Within ML-r²SCAN+rVV10, amorphous GeTeSe (atomic ratio Ge:Te:Se = 25:51:24) (remark: a learned potential made the glass) is found to have a formation energy E_f of -0.02 eV atom⁻¹.
Within ML-r²SCAN+U, Co2FeGeO6 (space group R3) (remark: without LO-TO splitting) is found to have a highest phonon wavenumber at q = 0 (without LO–TO splitting) of 688 cm⁻¹.